Provenance: each value below was estimated by a machine-learned model emulating the named method, and none was calculated or measured. Some random noise has been added.

Property: binding energy (separated minus paired, all defects neutral); system: Ru at a site normally held by Te in the first coordination shell of the Zn adatom in monolayer MoTe2; ML-predicted HSE06 value: about 2.3 eV.
Here the pair binding strength (energy by which the neutral pair lies below its separate neutral constituents) for a complex of one Pd atom in an interstitial position and Zn at a site normally held by Sn at nearest-neighbour separation in SnO2 is given by ML-predicted HSE06 as 4.5 eV.
Using ML-predicted HSE06, we find that the defect binding energy (pair and separate parts all uncharged, positive means bound) for the Zr interstitial immediately neighbouring one Se atom in place of a host O atom in SiO2 is 0.25 eV.
Result for ZrO2 (P21/c) containing Ag at a site normally held by Zr and As on the Zr sublattice as nearest neighbours, ML-predicted HSE06 level, pair stabilization energy (energy saved by combining two neutral defects into a neutral complex): about 3.8 eV.
For interstitial Au and Sb substituting for Ce side by side in fluorite CeO2, the pairing energy (isolated neutral defects minus neutral pair, positive if bound) at the ML-predicted HSE06 level of theory is 3.74 eV.
Entry for Al substituting for Zn with the In_Zn substitutional defect as its nearest neighbour in zinc-blende ZnS (remark: all defects neutral): ML-predicted HSE06 defect-defect binding energy = about 0.6 eV.
When a single Cu interstitial as a nearest neighbour of a single Sc interstitial in β-Ga2O3 is treated with ML-predicted HSE06, the neutral complex binding energy is about -0.9 eV.
For the pairwise binding energy for the P-on-O substitution in the first coordination shell of a single Al atom replacing Si in ZrSiO4 (remark: all defects neutral), the ML-predicted HSE06 value is about 1.6 eV.
Note that the ML-predicted HSE06 binding energy (cost of moving the two defects far apart, all species neutral) for the Sb-on-F substitution adjacent to As occupying one F site in CaF2 is about 2.8 eV.
In ML-predicted HSE06, the pair stabilization energy (energy saved by combining two neutral defects into a neutral complex) associated with the Hf monovacancy immediately neighbouring Fe at a site normally held by Hf in monoclinic HfO2 is about 1.32 eV.
In this work, the pair binding strength (energy by which the neutral pair lies below its separate neutral constituents) for an extra Ti atom between lattice sites paired with one Li atom in place of a host Al atom at nearest-neighbour distance in θ-Al2O3 at the ML-predicted HSE06 level is 10.4 eV.
Property: pair binding energy; system: Ba on the Zr sublattice and one Mn atom in place of a host Zr atom in adjacent positions in the ZrO2 (P21/c) lattice (remark: all defects neutral); ML-predicted HSE06 value: 1.9 eV.
In ML-predicted HSE06, the neutral complex binding energy associated with the Se-on-O substitution and an extra Nb atom between lattice sites side by side in bixbyite In2O3 is 0.12 eV.
Evaluating the pairwise binding energy for a complex of substitutional Au on the Ga site and the Ti interstitial at nearest-neighbour separation in zinc-blende GaSb (remark: all defects neutral) with ML-predicted HSE06 gives about 2.0 eV.
We consider the nearest-neighbour pair of one Ti atom in place of a host Hf atom and an interstitial Mn atom in hafnon, HfSiO4, for which the ML-predicted HSE06 pair stabilization energy (energy saved by combining two neutral defects into a neutral complex) is 2.3 eV.
The short answer is that the ML-predicted HSE06 defect binding energy (pair and separate parts all uncharged, positive means bound) for Sb occupying one N site in the first coordination shell of an interstitial Sc atom in cubic BN is about 1.6 eV.
